Output of a DFT surrogate:

ML-r²SCAN run on a-Co56B32P6Fe6 (remark: a learned potential made the glass; the modulus is about 15% above a fully relaxed glass's) finished: elastic modulus = 208 GPa
ML-r2SCAN+rVV10 run on P-4m2 InGaP2(100) [zincblende (110)] on Immm Na2PtO2(001) (remark: this method failed a lab check) finished: work per unit area to separate the interface into two free surfaces = 0.45 J m⁻²
ML-r²SCAN run on crystalline AlPt on a-Al2O3 (remark: a learned potential made the glass; this method failed a lab check) finished: effective work function = 4.37 eV
ML-r2SCAN, quasi-harmonic to first order run on La2Al4Zn43Pd9 (P4/nmm) finished: direction-averaged linear expansion coefficient αL(300 K) computed with the r2SCAN functional = 17.3 ppm/°C
ML-r2SCAN+U+rVV10 run on Mn19In4Cl6O33F4 (Pc, No. 7) finished: ΔEf = -1.98 eV per atom
ML-r²SCAN run on non-crystalline Al2O3–Ta2O5–SiO2 (65.7 mol% Al2O3, 19.4 mol% Ta2O5, 14.8 mol% SiO2) (remark: a learned potential made the glass) finished: formation energy per atom = -3.06 eV per atom
ML-QSGW run on ordered GaSb0.75As0.25 (P-43m, No. 215) finished: predicted Eg = 0.59 eV
ML-HSE06+SOC run on GaAsP (P content 81.25%)/GaAs heterojunction on Si(001) (remark: this method failed a lab check) finished: conduction band offset Ec(GaAs) − Ec(GaAs0.1875P0.8125) = -0.05 eV
ML-r²SCAN run on YTiSbO6(0001) slab (P-31c, No. 163), from the bulk band edges finished: IP = 6.24 eV
ML-r2SCAN on a learned potential's paths run on Mg (P6/mmm), Mg migration by the vacancy mechanism, path: the easiest finished: Em = 0.36 eV
ML-r²SCAN run on Ag2SrGeS4 (Cm, No. 8) finished: high-frequency dielectric constant = 5.93
ML-r2SCAN+rVV10 with HSE06 band edges run on WN(10-12) on GaAs(100), coincidence cell 2 (remark: this method failed a lab check) finished: electron Schottky barrier = 0.92 eV